Estimates for ideal, clean interfaces

| crystal | theory | remark | work of separation [J/m²] |
|---|---|---|---|
| F-43m GaN(110) on Im-3 CoSb3(110) | estimated r²SCAN+rVV10 | - | 1.37 |
| MoSi2 (101) on CuAu (101) | estimated r²SCAN+rVV10 | - | 2.94 |
| LaZn (110) on RbO (001) | estimated r²SCAN+rVV10 | this method failed a lab check: work of separation | 0.19 |
| Ru5Si3 (010) on Tm (0001) | estimated r²SCAN+rVV10 | - | 4.25 |
| LaPd3 (100) on RbTmS2 (0001) | estimated r²SCAN+rVV10 | this method failed a lab check: work of separation | 0.47 |
| Pm-3m LiTl(100) on P63mc CdBr2(0001) [4H polytype] | estimated r²SCAN+rVV10 | this method failed a lab check: work of separation | 0.6 |
| PtSe2 (0001) on Mo2GaC (0001) | estimated r²SCAN+rVV10 | - | 2.3 |
| BaAg5 (0001) on Co2MnSn (111) | estimated r²SCAN+rVV10 | - | 2.55 |
| ZnSnF6 (01-12) on MgPdF6 (0001) | estimated r²SCAN+rVV10 | - | 0.13 |
| Ni (111) on Ag2MoO4 (111) | estimated r²SCAN+rVV10 | this method failed a lab check: work of separation | 1.26 |
| ZnAl2O4 (110) on CaF2 (110) | estimated r²SCAN+rVV10 | - | 1.24 |
| Ca (111) on MgV2O6 (001) | estimated r²SCAN+rVV10 | this method failed a lab check: work of separation | 2.5 |
| Ir (111) on SiO2 (111) (α-cristobalite structure) | estimated r²SCAN+rVV10 | this method failed a lab check: a work of adhesion's change between two substrates | 0.77 |
| Ag (100) on hexagonal CdSe (0001)A | estimated r²SCAN+rVV10 | this method failed a lab check: work of separation | 0.92 |
| InN (11-20) on CdGeAs2 (100) | estimated r²SCAN+rVV10 | - | 1.4 |
| ZrSi2 (001) on rhombohedral LaAlO3 (11-20) | estimated r²SCAN+rVV10 | this method failed a lab check: work of separation | 1.21 |